Learned estimates of DFT results for real and hypothetical materials (not first-principles results).

formula	symmetry	method	unscreened plasma frequency [eV]
Ag6Co2NbK4S19	P4/mmm	ML-DFT (r2SCAN)	1.34